Machine-learning estimates, not calculations

1. HfS₂ (0001) grown on hexagonal ZnS (0001)A [4H polytype]: ML-estimated r2SCAN+rVV10 work of interfacial separation 0.4 J/m2
2. Ta (110) grown on trigonal La₂O₃ (0001): ML-estimated r2SCAN+rVV10 (remark: this method failed a lab check: work of separation) work of interfacial separation 1.7 J/m2
3. Pnnm Ti2Se(100) on Fm-3m Al(110): ML-estimated r2SCAN+rVV10 work of interfacial separation 2.6 J/m2
4. AgScSe₂ (0001) grown on Ge (100): ML-estimated r2SCAN+rVV10 work of interfacial separation 1.3 J/m2
5. P213 CoSi(110) on R-3m Bi(01-12): ML-estimated r2SCAN+rVV10 work of interfacial separation 1.2 J/m2
6. Al (100) grown on NbAs₂ (201̄): ML-estimated r2SCAN+rVV10 work of interfacial separation 1.9 J/m2
7. CoAl(110) on AlPO4(10−12) (berlinite structure): ML-estimated r2SCAN+rVV10 (remark: this method failed a lab check: a work of adhesion's change between two substrates) work of separation (WoS) 0.8 J/m2
8. AcH₂ (110) grown on RhSi (110): ML-estimated r2SCAN+rVV10 work of interfacial separation 1.8 J/m2
9. P63/mmc YCuO2(10-10) on Cmcm BaPdS2(010): ML-estimated r2SCAN+rVV10 work of interfacial separation 0.6 J/m2
10. Fm-3m RbBr(100) on R-3m RbTmO2(0001): ML-estimated r2SCAN+rVV10 work of interfacial separation 0.2 J/m2
11. I4/mmm Gd2BiO2(001) on Fm-3m NiSi2(110): ML-estimated r2SCAN+rVV10 work of interfacial separation 2.3 J/m2
12. YAg (110) grown on TiAl₃ (101): ML-estimated r2SCAN+rVV10 work of interfacial separation 2.7 J/m2